Rough figures, taken from calculations and perturbed at random.

The table lists the approximate PBE0 E_bind ((N_O-N_O)^••• from N_O^× + N_O^•••, energy cost of separating the pair) for the N_O–N_O complex in rutile germanium(IV) oxide (No. 136) as 2.93 eV.
In the approximate DFT-HSE06 description of tin occupying Ge or Si lattice sites at the interface of Si0.75Ge0.25 on (001)-oriented silicon (impurity sheet density 1.69×10¹⁴ cm⁻²) (remark: the alloy is an ordered stand-in), the segregation energy from bulk Si is -0.1 eV.
For the upper-bound estimate of the three-dimensional migration energy barrier for Ta_i diffusion in wurtzite gallium mononitride (No. 186, q=+2, unpaired electrons: 1), the approximate DFT-r2SCAN value is 1.97 eV.
For migration of the Cl_O–V_O pair in zircon-type hafnium(IV) silicate (No. 141, q=+1) (remark: At the highest saddle the closed shell isn't the lowest electronic state), the peak energy of the highest guest-atom jump at the approximate DFT-r2SCAN level of theory is 3.7 eV.
With exchange and correlation described by approximate DFT-r2SCAN, the Gibbs free energy of grain boundary segregation for Mg solute in Mo at 450 K is about -0.4 eV.
Within approximate DFT-r2SCAN, the 3D migration barrier for Pt_i diffusion in zinc-blende gallium(III) antimonide (No. 216, q=0) comes to about 0.5 eV.
Approximate DFT-HSE06 | Mg on Zr's site next to Si on Zr's site in monoclinic ZrO2 (P21/c) (remark: the host may rearrange around Mg_Zr–Si_Zr(0)) | (2-/0) defect level below the bottom of the conduction band | 3.27 eV
Within the approximate DFT-HSE06 approximation, the (-/0) defect level above the top of the valence band for Lu on Hf's site next to Ta on Hf's site in monoclinic HfO2 (P21/c) takes the value 4.59 eV.
Turning to the F_i–F_i complex in zinc-blende SiGe (ordered alloy) (remark: F_i–F_i(0) can rearrange into a lower defect; F_i can rearrange into a lower defect), the approximate DFT-HSE06 E_bind (neutral pair from neutral constituents, energy cost of separating the pair) amounts to 2.00 eV.
Our approximate DFT-HSE06 estimate of the E_bind (neutral pair from neutral constituents, energy cost of separating the pair) for the Li_i–B_Ge complex in germanium-I is 0.9 eV.
As for Cu_i diffusion in orthorhombic yttrium(III) fluoride (No. 62, q=+1), the upper-bound estimate of the three-dimensional migration energy barrier with approximate DFT-r2SCAN comes out at about 1.3 eV.
Our approximate DFT-r2SCAN estimate of the band offset shift (GaAs − Ge) for Si_Ge at the GaAs/Ge(110) heterointerface (impurity sheet density 0.73×10¹⁴ cm⁻²) is about 0.00 eV.
Approximate DFT-r2SCAN migration barrier in the (0 0 1) plane for La_i diffusion in wurtzite aluminium nitride (No. 186, q=+3) (remark: In r2SCAN a form with the displaced host atom further from the guest, or the host further rearranged, lies up to 1.0 eV below the lowest compact form): about 1.76 eV.
With approximate DFT-r2SCAN, the upper-bound estimate of the three-dimensional migration energy barrier for Pt migration by the interstitial mechanism in ZrSiO4 (I41/amd, zircon-type, charge +2) is about 2.10 eV.
